crystal & space group & system & method & remark & result \\
\hline
amorphous Ge28Si38Te34 (at.%) & - & - & ML-r2SCAN+rVV10 & a learned potential made the glass & formation energy 0.1 eV/atom \\
amorphous La2O3–SiO2–MgO (22.7 mol% La2O3, 44.2 mol% SiO2, 33.1 mol% MgO) & - & - & an ML model of a learned potential & - & density 4.4 g/cm³ \\
rock salt-structured NaF(110) covered by Bi(0001) & - & - & ML-r2SCAN+rVV10 with HSE06 band edges & - & electron barrier 4.2 eV \\
La2SbPO8 & P-3c1, No. 165 & - & ML-r2SCAN & - & shear modulus 54 GPa \\
ZnS & P6_3mc, No. 186 & interstitial H atom & an ML model of the study of a defect (r2SCAN, against HSE06's band edges) & further charges may be stable & defect's formation energy in mid-gap, under the growth that favours it 2.2 eV \\
Pr2BiVO8 & I-4m2, No. 119 & - & ML-HSE06 & 4f levels left out & predicted band gap 2.9 eV \\
CaBi2SnO8 & Cmmm & - & ML-r2SCAN & - & predicted band gap 0.0 eV \\
W4Tc & I4/m, No. 87 & (121) surface & ML-r2SCAN & - & work function 4.9 eV \\
SrHf2Mg13Zn3Cu2 & Cm, No. 8 & migration of the Hf vacancy, path: the easiest & ML-r2SCAN on a learned potential's paths & - & migration barrier 1.9 eV \\
monolayer PdS2 on CoSi2(111) & - & - & ML-r2SCAN+rVV10 & - & unrelaxed work of separation 1.1 J/m² \\
amorphous Al31N16Se14S39 (at.%) & - & - & ML-r2SCAN+rVV10 & a learned potential made the glass & density 2.9 g/cm³ \\
amorphous SnO2–GeO2 (54 mol% SnO2, 46 mol% GeO2) & - & - & ML-r2SCAN+rVV10 & a learned potential made the glass & formation energy -1.7 eV/atom \\
BaTi2N3 & Fddd, No. 70 & - & ML-r2SCAN & - & bulk modulus 151 GPa \\
Rh2N & Fm-3m & N and Rh on each other's sites, charge: 0 & ML-r2SCAN & - & energy to exchange two nearby atoms 7.5 eV \\
BaTiO3(11-20) [R3m]/PbTi3O7(100) [P2_1/m] heterojunction & - & - & ML-r2SCAN+rVV10 with HSE06 band edges & - & valence offset (film less substrate) -1.0 eV \\
RuSi(100) [P2_13]/TbHg(110) [Pm-3m] junction & - & - & ML-r2SCAN+rVV10 & this method failed a lab check & work of separation 3.1 J/m² \\